Values estimated by a neural network (not calculations)

Q: What does ML-r2SCAN+rVV10 with HSE06 band edges give for Pnma BaI₂(100) on Fm3̄m ZrO₂(111)?
A: The band offset VBM(BaI₂) − VBM(ZrO₂) is 1.23 eV.